Surrogate-model predictions

Calculations on orthorhombic SnS (100) grown on trigonal SrMg2Sb2 (10-11) with estimated r2SCAN+rVV10 yield an interfacial work of separation of 0.5 J/m2.
Calculations on a Li (110) coating on Ga2O3 (100) (β-gallia structure) with estimated r2SCAN+rVV10 (remark: this method failed a lab check: a work of adhesion's change between two substrates) yield an interfacial work of separation of 1.5 J/m2.